Machine-learning estimates, not calculations

surrogate HSE06 run on hafnon, HfSiO4, complex of substitutional Y on the Hf sublattice and Zr on the Hf site finished: association energy for Y_Hf(-1) + Zr_Hf(0) → Y_Hf–Zr_Hf(-1) = -0.01 eV
surrogate HSE06 run on HfO2 (space group Pca21), Sr-on-Hf substitution in the first coordination shell of W occupying one Hf site finished: pair binding energy at total charge -1 = 0.63 eV
surrogate HSE06 run on zinc-blende BN, defect pair of vanadium at an interstitial site and silicon replacing boron (remark: shallow levels aren't counted) finished: E(+4/+3) - E_VBM = 0.54 eV
ML-HSE06 run on germanium, B on the Ge sublattice in the first coordination shell of one Ti atom in place of a host Ge atom finished: energy lowering upon pairing, B_Ge(-1) + Ti_Ge(0) → B_Ge–Ti_Ge(-1) = 0.1 eV
surrogate HSE06 run on wurtzite GaN, silicon substituting for nitrogen paired with an extra, interstitial hydrogen atom finished: binding energy (positive if they attract) (Fermi level at the valence band's top) = -0.15 eV
estimated HSE06 run on InGaZnO4 (space group P2/m), Hf in place of one Ga atom next to a F_i interstitial, an ordered alloy finished: complex binding energy, Hf_Ga(+1) + F_i(-1) → Hf_Ga–F_i(0) = 0.78 eV
surrogate r2SCAN run on 4H-SiC, Bi_C–V_C complex in the -1 charge state finished: long-range migration barrier = 5.08 eV
estimated HSE06 run on TiO2 (space group I41/amd), migration of interstitial Ta, anatase, charge +2 finished: energy barrier for diffusion (excluding formation) = 1.53 eV
ML-estimated HSE06 run on tetragonal rutile SnO2, Mn_Sn-N_i pair finished: binding energy evaluated at the conduction band's bottom = 0.43 eV
ML-predicted HSE06 run on zinc-blende GaAs, interstitial H next to interstitial Mn finished: complex binding energy with E_F at the valence band's top = -0.15 eV
estimated HSE06 run on c-In2O3, As_O substitutional defect and substitutional Ti on the In site side by side (remark: shallow levels aren't counted) finished: +6/+4 ionization level above the VBM = 0.95 eV
ML-HSE06 run on HfZrO4 (space group Pc), Ge on Zr's site next to Zn on Hf's site, an ordered alloy finished: binding energy (attraction positive) for Ge_Zr(0) + Zn_Hf(-1) → Ge_Zr–Zn_Hf(-1) = 0.42 eV
surrogate HSE06 run on β-Ga2O3 (space group C2/m), Mo atom occupying a Ga site next to a Sc atom occupying a Ga site finished: energy released by the reaction Mo_Ga(+2) + Sc_Ga(0) → Mo_Ga–Sc_Ga(+2) = 0.02 eV
estimated HSE06 run on rhombohedral LaAlO3, Cl_O-V_La pair (remark: shallow levels aren't counted) finished: energy of the 0/-2 transition above the valence band top = 0.96 eV
ML-estimated r2SCAN run on zinc-blende ZnSe, Au atom at an interstitial site carrying total charge +1 finished: rate-limiting migration barrier = 0.45 eV
surrogate HSE06 run on α-Al2O3 (space group R-3c), Li-on-Al substitution and Se occupying one O site on neighbouring sites (remark: shallow levels aren't counted) finished: +4/+3 ionization level above the VBM = 0.7 eV
ML-predicted HSE06 run on α-quartz SiO2 (space group P3221), interstitial Be atom and the V_Si defect on neighbouring sites (remark: shallow levels aren't counted) finished: transition level for +1/0 relative to the VBM = 3.33 eV
estimated HSE06 run on silicon, Pd on the Si sublattice and the B-on-Si substitution on neighbouring sites (remark: shallow levels aren't counted) finished: energy of the +1/0 transition above the valence band top = 0.31 eV
estimated HSE06 run on wurtzite BeO (space group P63mc), As occupying one O site and K at a site normally held by Be side by side finished: binding energy, neutral complex from neutral partners = 3.44 eV
ML-HSE06 run on quartz-type GeO2, complex of a S atom occupying an O site and a H atom at an interstitial site (remark: shallow levels aren't counted) finished: position of the +3/+1 level above the VBM = 0.77 eV
ML-predicted r2SCAN run on YOF (space group R-3m), migration of interstitial tungsten, rhombohedral, charge +6 finished: migration enthalpy = 2.74 eV
estimated r2SCAN run on zinc-blende BAs, interstitially diffusing Ca carrying total charge +2 finished: diffusion barrier = 1.94 eV
estimated HSE06 run on C (space group Fd-3m), Si(i) carrying total charge +4, diamond-cubic finished: migration barrier = 2.97 eV
estimated HSE06 run on zinc-blende InP, Se-on-P substitution next to a single Mo atom replacing In (remark: shallow levels aren't counted) finished: +1/0 charge-state transition energy above the VBM = 0.95 eV
surrogate HSE06 run on 2H-AlN, Fe_Al-Si_Al pair finished: complex binding energy for total charge +1 = 0.04 eV
estimated HSE06 run on zinc-blende CdTe (space group F-43m), Y at a Cd site beside Mg substituting for Cd finished: binding energy (positive if they attract) (Mg_Cd(0) + Y_Cd(+1) → Mg_Cd–Y_Cd(+1)) = 0.04 eV
surrogate HSE06 run on cubic CaF2, complex of Ti on the Ca site and interstitial K finished: binding energy (positive if they attract) (Ti_Ca(0) + K_i(+1) → Ti_Ca–K_i(+1)) = 0.45 eV
surrogate HSE06 run on tetragonal SrTiO3, nearest-neighbour configuration of the Cl-on-O substitution and the Li-on-Ti substitution finished: energy released by the reaction Cl_O(+1) + Li_Ti(-1) + h⁺ → Cl_O–Li_Ti(+1) = 0.87 eV
ML-estimated HSE06 run on monoclinic ZrO2 (space group P21/c), complex of cadmium at a zirconium site and an extra, interstitial potassium atom (remark: shallow levels aren't counted) finished: E(+2/+1) − E_VBM = 0.24 eV
ML-predicted HSE06 run on MgO (space group Fm-3m), complex of substitutional Lu on the Mg sublattice and substitutional Mg on the O sublattice (remark: shallow levels aren't counted) finished: transition level below conduction band (+5/+3) = 4.46 eV
estimated HSE06 run on β-Si3N4 (space group P63/m), interstitial Be beside B in place of one Si atom finished: binding energy at E_F = mid-gap = 2.41 eV
ML-predicted r2SCAN run on La2O3, interstitial Ga atom, q = -1, hexagonal finished: energy barrier for diffusion (excluding formation) = 0.74 eV